ML estimates for possibly hypothetical materials (not first-principles results)

Q: What does ML-r2SCAN+rVV10 give for Rb2Te2 (space group P-62m)?
A: The pressure coefficient of the band gap dE_g/dP is -29 meV/GPa.

Q: What does ML-HSE06 hybrid DFT give for a (100) slab of Ge2 Mg1 P4 Zn1 (space group I-4) (from the bulk band edges)?
A: The electron affinity χ is 3.72 eV.

Q: What does ML-r2SCAN+rVV10 shifted to the HSE06 gap give for P2 Pb2 Rb2 S1 Se7 (space group P2_1/m)?
A: The static index of refraction (electronic only) is 2.55.

Task: estimate the ML-r2SCAN meta-GGA result for O1 S3 Zn4 (space group P-43m).
Answer: predicted change in the smallest direct energy gap per unit volumetric strain -2.98 eV